Surrogate-model predictions

[surrogate r²SCAN+rVV10] Cmcm TaB(001) on P63/mmc V2AlC(10-10): work of interfacial separation = 2.89 J/m^2
[surrogate r²SCAN+rVV10] ScNi₂(111) [Fd3̄m]/MoO₂(101) [P4₂/mnm] interface: work of interfacial separation = 3.57 J/m^2
[surrogate r²SCAN+rVV10] La₂O₃(0001) [P3̄m1]/CrCl₃(0001) [R3̄] interface: work of interfacial separation = 0.27 J/m^2
[surrogate r²SCAN+rVV10] La(111) on MoSi2(001) (molybdenum disilicide structure) (remark: this method has passed no lab check, and failed one on pairs that react): work of separation (WoS) = 3.33 J/m^2